Calculated results with some random noise added

Si on the Al site next to Si on the Al site in theta-Al2O3 [C2/m, No. 12] was studied in approximate HSE06, where its binding energy (positive if they attract) (Si_Al(-1) + Si_Al(+1) → Si_Al–Si_Al(0)) equals 1.68 eV.

Ca on the Zr site next to Sc on the Zr site in baddeleyite (ZrO2) was studied in approximate HSE06, where its binding energy (positive if they attract) (Ca_Zr(-2) + Sc_Zr(-1) → Ca_Zr–Sc_Zr(-3)) equals 0.21 eV.

Hf on the In site next to Si on the Ga site in InGaZnO4 [P2/m, No. 10] (an ordered alloy) was studied in approximate HSE06, where its binding energy (positive if they attract) (between neutral defects) equals -0.45 eV.

A substitutional N atom next to a substitutional S atom in cubic diamond (C) was studied in approximate HSE06, where its binding energy (positive if they attract) (Fermi level at the valence band's top) equals -2.36 eV.

Ga on the Sn site next to N on the O site in alpha-SnO [P4/nmm, No. 129] was studied in approximate HSE06, where its binding energy (positive if they attract) (Ga_Sn(+1) + N_O(-1) → Ga_Sn–N_O(0)) equals 0.28 eV.

Within approximate HSE06, Zn on Ga's site next to a vacancy of As in zinc-blende GaAs [F-43m] (remark: v_As can rearrange into a lower defect) is found to have a binding energy (positive if they attract) (Fermi level at mid-gap) of 0.65 eV.

Zn on the In site next to interstitial H in zinc-blende InP [F-43m, No. 216] was studied in approximate HSE06, where its binding energy (positive if they attract) (Zn_In(-1) + H_i(+1) → Zn_In–H_i(0)) equals 0.68 eV.

Ti on the Hf site next to Y on the Zr site in HfZrO4 [Pc, No. 7] (an ordered alloy) was studied in approximate HSE06 (remark: the host may rearrange around Ti_Hf–Y_Zr(+1)), where its binding energy (positive if they attract) (Ti_Hf(+1) + Y_Zr(0) → Ti_Hf–Y_Zr(+1)) equals 0.59 eV.

F on the O site next to interstitial H in cubic Y2O3 was studied in approximate HSE06, where its binding energy (positive if they attract) (Fermi level at the conduction band's bottom) equals -0.14 eV.

Within approximate HSE06, P on the Si site next to interstitial H in zircon (ZrSiO4) is found to have a binding energy (positive if they attract) (Fermi level at the valence band's top) of -0.25 eV.

Within approximate HSE06, Be on the Ga site next to Sn on the Ga site in monoclinic Ga2O3 is found to have a binding energy (positive if they attract) (Fermi level at the conduction band's bottom) of 0.7 eV.

Be on the B site next to S on the N site in cubic BN was studied in approximate HSE06, where its binding energy (positive if they attract) (Fermi level at the valence band's top) equals 0.59 eV.

Within approximate HSE06, F on the O site next to the In vacancy in bixbyite In2O3 (remark: the host may rearrange around F_O–v_In(+1)) is found to have a binding energy (positive if they attract) (F_O(+1) + v_In(0) → F_O–v_In(+1)) of 1.02 eV.

P on the Se site next to the W vacancy in 2H-WSe2 was studied in approximate HSE06 (remark: P_Se–v_W can rearrange into a lower defect), where its binding energy (positive if they attract) (P_Se(-1) + v_W(-1) → P_Se–v_W(-2)) equals 0.09 eV.

P on the Si site next to P on the Si site in HfSiO4 [I41/amd, No. 141] was studied in approximate HSE06 (remark: some electrons of P_Si–P_Si(-6) may be the host's own; P_Si–P_Si(-6) may not be converged; the host may rearrange around P_Si–P_Si(-6); some electrons of P_Si(-5) may be the host's own; P_Si(-5) may not be converged), where its binding energy (positive if they attract) (Fermi level at the conduction band's bottom) equals -2.58 eV.

Be on Si's site next to Be on Si's site in 4H-SiC [P63mc] was studied in approximate HSE06 (remark: Be_Si–Be_Si can rearrange into a lower defect), where its binding energy (positive if they attract) (Be_Si(-1) + Be_Si(-1) → Be_Si–Be_Si(-2)) equals -0.05 eV.

Within approximate HSE06, S on the N site next to S on the N site in wurtzite AlN is found to have a binding energy (positive if they attract) (S_N(0) + S_N(+1) → S_N–S_N(+1)) of 0.05 eV.

Within approximate HSE06, S on O's site next to interstitial Li in monoclinic HfO2 [P21/c] (remark: some electrons of S_O–Li_i(0) may be the host's own; a level of S_O–Li_i may be missing) is found to have a binding energy (positive if they attract) (between neutral defects) of -0.16 eV.

Within approximate HSE06, Mn on the Ga site next to interstitial N in wurtzite GaN [P63mc, No. 186] is found to have a binding energy (positive if they attract) (Mn_Ga(-1) + N_i(+1) → Mn_Ga–N_i(0)) of 1.74 eV.

Ag on the Cd site next to As on the Te site in cubic CdTe was studied in approximate HSE06, where its binding energy (positive if they attract) (Ag_Cd(-1) + As_Te(-1) → Ag_Cd–As_Te(-2)) equals -0.5 eV.

Al on the Mg site next to Sc on the Mg site in periclase (MgO) was studied in approximate HSE06, where its binding energy (positive if they attract) (between neutral defects) equals -0.26 eV.

Within approximate HSE06, Nb on the Sn site next to the Sn vacancy in rutile SnO2 [P42/mnm, No. 136] (remark: Nb_Sn–v_Sn can rearrange into a lower defect; v_Sn(-4) may not be converged; v_Sn can rearrange into a lower defect) is found to have a binding energy (positive if they attract) (Fermi level at the conduction band's bottom) of 3.05 eV.

La on the Ca site next to interstitial F in cubic CaF2 was studied in approximate HSE06 (remark: the host may rearrange around La_Ca–F_i(-2); the host may rearrange around La_Ca(-2); some electrons of La_Ca(-2) may be the host's own; a lower state of La_Ca(-2) may be missing), where its binding energy (positive if they attract) (Fermi level at the conduction band's bottom) equals -0.33 eV.

Al on the Si site next to B on the Si site in sinoite (Si2N2O) was studied in approximate HSE06, where its binding energy (positive if they attract) (Al_Si(-1) + B_Si(0) → Al_Si–B_Si(-1)) equals 0.24 eV.